Estimates for ideal, clean interfaces

{"formula": "hexagonal Pm(0001)/tetragonal Mo3B2(110)", "xc": "ML-estimated r2SCAN+rVV10", "ideal work of separation [J/m^2]": 3.8}
{"formula": "α-V2C(110)/tetragonal Ti5Te4(100)", "xc": "ML-estimated r2SCAN+rVV10", "ideal work of separation [J/m^2]": 2.3}